Estimated by a model fitted to DFT

HfSiO4 in I41/amd, Ag on Hf's site next to interstitial Na by ML-estimated HSE06 -> binding energy (positive if they attract) (Ag_Hf(0) + Na_i(+1) → Ag_Hf–Na_i(+1)) 0.74 eV
C in Fd-3m, Al on C's site next to Te on C's site by estimated HSE06 -> binding energy (positive if they attract) (between neutral defects) 3.67 eV
4H-SiC in P63mc, nitrogen interstitial migration, charge state +3 by estimated r²SCAN -> migration barrier 2.21 eV
InGaZnO4 in P2/m, yttrium replacing indium complexed with a fluorine interstitial defect, ordered arrangement of the alloy atoms by ML-predicted HSE06 (remark: shallow levels aren't counted) -> transition level above valence band (+1/0) 0.39 eV
2H-WS2 in P63/mmc, F on S's site next to W on S's site by surrogate HSE06 -> binding energy (positive if they attract) (between neutral defects) 0.32 eV
bixbyite Sc2O3 in Ia-3, cadmium interstitial migration, charge state +2 by ML-predicted r²SCAN -> migration barrier 1.24 eV
tetragonal SrTiO3 in I4/mcm, fluorine–vacancy pair moving on the oxygen sublattice, charge state +3 by surrogate r²SCAN -> migration barrier 0.63 eV
hexagonal La2O3 in P-3m1, titanium replacing lanthanum complexed with zinc replacing lanthanum by estimated HSE06 -> binding energy (positive if they attract) (Ti_La(+1) + Zn_La(+1) → Ti_La–Zn_La(+2)) 0.45 eV
HfZrO4 in Pc, arsenic replacing hafnium complexed with a beryllium interstitial defect, ordered arrangement of the alloy atoms by surrogate HSE06 -> binding energy (positive if they attract) (As_Hf(-1) + Be_i(0) → As_Hf–Be_i(-1)) 1.61 eV
beta-Si3N4 in P63/m, scandium replacing silicon complexed with strontium replacing silicon by ML-predicted HSE06 (remark: shallow levels aren't counted) -> transition level above valence band (+1/0) 0.61 eV
rutile GeO2 in P42/mnm, nitrogen interstitial migration, charge state +3 by surrogate r²SCAN -> migration barrier 1.15 eV
zinc blende ZnSe, tin replacing zinc complexed with the selenium vacancy by ML-HSE06 -> binding energy (positive if they attract) (Sn_Zn(+2) + v_Se(0) → Sn_Zn–v_Se(+2)) 1.25 eV
alpha-SnO, germanium replacing tin complexed with potassium replacing tin by estimated HSE06 -> binding energy (positive if they attract) (between neutral defects) 0.15 eV
rhombohedral LiTaO3 in R3c, silver interstitial migration, charge state 0 by ML-estimated r²SCAN -> migration barrier 1.17 eV
o-HfO2 in Pca21, yttrium replacing hafnium complexed with the hafnium vacancy by ML-estimated HSE06 (remark: shallow levels aren't counted) -> transition level above valence band (-3/-5) 2.18 eV
theta-Al2O3, hafnium replacing aluminum complexed with zirconium replacing aluminum by ML-predicted HSE06 -> binding energy (positive if they attract) (between neutral defects) 1.22 eV
wurtzite ZnO in P63mc, arsenic interstitial migration, charge state +5 by estimated r²SCAN -> migration barrier 1.97 eV
2H-MoS2 in P63/mmc, Br on S's site next to C on S's site by ML-estimated HSE06 -> binding energy (positive if they attract) (Br_S(+1) + C_S(-2) → Br_S–C_S(-1)) 1.02 eV
monoclinic ZrO2, fluorine replacing oxygen complexed with indium replacing zirconium by ML-predicted HSE06 -> binding energy (positive if they attract) (Fermi level at mid-gap) 0.48 eV
alpha-quartz SiO2 in P3221, Zn on Si's site next to a vacancy of Si by ML-HSE06 (remark: shallow levels aren't counted) -> transition level above valence band (-4/-6) 6.17 eV
wurtzite GaN in P63mc, F on N's site next to Zr on Ga's site by ML-estimated HSE06 -> binding energy (positive if they attract) (F_N(+2) + Zr_Ga(+1) → F_N–Zr_Ga(+3)) -1.03 eV
sinoite (Si2N2O), arsenic replacing nitrogen complexed with tin replacing silicon by surrogate HSE06 -> binding energy (positive if they attract) (between neutral defects) 0.24 eV
ZnTe in F-43m, As migration by the vacancy mechanism, zinc-blende, on Te's site, paired with a vacancy of Te, charge +1 by surrogate r²SCAN -> migration barrier 1.52 eV
2H-AlN, gallium replacing aluminum complexed with a hydrogen interstitial defect by estimated HSE06 -> binding energy (positive if they attract) (Fermi level at the valence band's top) 0.16 eV
AlAs in F-43m, Br migration by the interstitial mechanism, zinc-blende, charge +3 by ML-HSE06 -> migration barrier 1.74 eV
diamond cubic Si in Fd-3m, Ag on Si's site next to C on Si's site by ML-HSE06 -> binding energy (positive if they attract) (Fermi level at mid-gap) 0.77 eV
Cu2O in Pn-3m, Re migration by the interstitial mechanism, cuprite, charge +3 by ML-HSE06 -> migration barrier 1.39 eV
tetragonal rutile SnO2, indium replacing tin complexed with indium replacing tin by surrogate HSE06 -> binding energy (positive if they attract) (between neutral defects) 0.73 eV
zinc blende GaSb in F-43m, barium interstitial migration, charge state +2 by ML-r²SCAN -> migration barrier 1.43 eV
monoclinic Ga2O3, silver replacing gallium complexed with nitrogen replacing oxygen by surrogate HSE06 -> binding energy (positive if they attract) (Ag_Ga(0) + N_O(+4) → Ag_Ga–N_O(+4)) 2.23 eV
rock salt TaC in Fm-3m, hafnium–vacancy pair moving on the carbon sublattice by estimated r²SCAN -> migration barrier 4.57 eV
fluorite CeO2, indium replacing cerium complexed with titanium replacing cerium by ML-HSE06 (remark: shallow levels aren't counted) -> transition level above valence band (+2/+1) 0.53 eV